# Neural-network predictions for real and hypothetical materials

When Pmn21 Cu2CdSiSe4(110) on R-3c TeO3(01-12), fit 2 is calculated with ML-r2SCAN+rVV10 with HSE06 band edges, the barrier height for holes going from Cu₂CdSiSe₄ to TeO₃ is 2.44 eV.
When a film of 4H SiC(112̄0) on Al₂NSb(100) [P4̄m2] [zincblende (110)] is calculated with ML-r2SCAN+rVV10 with HSE06 band edges, the barrier height for holes going from SiC to Al₂NSb is -1.25 eV.